Estimates from a network trained on simulations for known or invented materials (not simulated directly).

KRbSc2O4 (space group Pc), (100) surface by ML-r2SCAN+rVV10 => ionization energy 3.99 eV